As (R-3m) was studied in ML-r²SCAN+rVV10, where its real relative permittivity (n² − k²) at 633 nm equals 11.4.

Within ML-DFT (r2SCAN), YNi5Ge (P4/mmm) is found to have a real relative permittivity (n² − k²) at 633 nm of -6.0.

Bi₃Ag₃Sr (P2₁/m) was studied in ML-DFT (r2SCAN), where its real relative permittivity (n² − k²) at 633 nm equals 1.1.

AuPd₃Ba₂Ge₄ (P4̄m2) was studied in ML-DFT (r2SCAN), where its real relative permittivity (n² − k²) at 633 nm equals -9.0.

ZnTiY₂N (P4/mmm) was studied in ML-DFT (r2SCAN), where its real relative permittivity (n² − k²) at 633 nm equals 4.7.

Within ML-DFT (r2SCAN), ZnAg₉Hf₂ (P4/mmm) is found to have a real relative permittivity (n² − k²) at 633 nm of -8.1.

Within ML-DFT (r2SCAN), Ca2La4Cu3IrRh2 (I4mm) is found to have a real relative permittivity (n² − k²) at 633 nm of -0.1.

RhLa₂Ge₃ (P6₃/mmc) was studied in ML-DFT (r2SCAN), where its real relative permittivity (n² − k²) at 633 nm equals 4.7.

Sr2Ag4ZnGa3 (P-4m2) was studied in ML-DFT (r2SCAN), where its real relative permittivity (n² − k²) at 633 nm equals -15.2.

Within ML-r²SCAN+rVV10, Sc₄GeSeS₂ (P2/m) is found to have a real relative permittivity (n² − k²) at 633 nm of 4.0.

Within ML-DFT (r2SCAN), ZrCa₂ (P3̄) is found to have a real relative permittivity (n² − k²) at 633 nm of -7.5.

Ba3Al11 (Immm) was studied in ML-DFT (r2SCAN), where its real relative permittivity (n² − k²) at 633 nm equals -4.3.

RhFeGe₄ (C2/m) was studied in ML-r²SCAN+rVV10, where its real relative permittivity (n² − k²) at 633 nm equals 10.1.

ScNi4Sn (C2/m) was studied in ML-DFT (r2SCAN), where its real relative permittivity (n² − k²) at 633 nm equals -2.5.

AlV₅N₆ (C2/m) was studied in ML-DFT (r2SCAN), where its real relative permittivity (n² − k²) at 633 nm equals -2.2.

La6Pd2Ru (C2/m) was studied in ML-DFT (r2SCAN), where its real relative permittivity (n² − k²) at 633 nm equals -4.2.

MgIrPd (P63/mmc) was studied in ML-DFT (r2SCAN), where its real relative permittivity (n² − k²) at 633 nm equals -6.7.

WPt₂AgSc₂Zr₂ (P1) was studied in ML-DFT (r2SCAN), where its real relative permittivity (n² − k²) at 633 nm equals 0.2.

Al₅Fe₂Ti (I4/mmm) was studied in ML-DFT (r2SCAN), where its real relative permittivity (n² − k²) at 633 nm equals 2.2.

Within ML-DFT (r2SCAN), HfCdInAg3 (Pmm2) is found to have a real relative permittivity (n² − k²) at 633 nm of -4.7.

Zr₂NTe (R3m) was studied in ML-DFT (r2SCAN), where its real relative permittivity (n² − k²) at 633 nm equals 1.0.

Mg₉LaAg₂ (R3̄m) was studied in ML-DFT (r2SCAN), where its real relative permittivity (n² − k²) at 633 nm equals -16.1.

Zn₅Tb (P6/mmm) was studied in ML-DFT (r2SCAN), where its real relative permittivity (n² − k²) at 633 nm equals 3.8.

Al2CuPd (C2/m) was studied in ML-DFT (r2SCAN), where its real relative permittivity (n² − k²) at 633 nm equals -3.0.

Within ML-DFT (r2SCAN), Ni₄Ca₃Si₇ (C2/m) is found to have a real relative permittivity (n² − k²) at 633 nm of -1.7.

Within ML-DFT (r2SCAN), Ga₂Pt₂YCa (R3) is found to have a real relative permittivity (n² − k²) at 633 nm of -3.9.

Within ML-DFT (r2SCAN), Y3ZnPt2InGa2 (Amm2) is found to have a real relative permittivity (n² − k²) at 633 nm of -0.6.

Rh₃SrSi₆ (Cmcm) was studied in ML-DFT (r2SCAN), where its real relative permittivity (n² − k²) at 633 nm equals 10.3.

ZrIr₂Sb (Fm3̄m) was studied in ML-DFT (r2SCAN), where its real relative permittivity (n² − k²) at 633 nm equals 10.6.

Hf27Zr18Fe5W20 (P-3) was studied in ML-DFT (r2SCAN), where its real relative permittivity (n² − k²) at 633 nm equals -0.4.

Within ML-DFT (r2SCAN), Al₂RuSn₉ (R3̄) is found to have a real relative permittivity (n² − k²) at 633 nm of -8.9.

Li5In7Cu7Pd (P4/mmm) was studied in ML-DFT (r2SCAN), where its real relative permittivity (n² − k²) at 633 nm equals -11.4.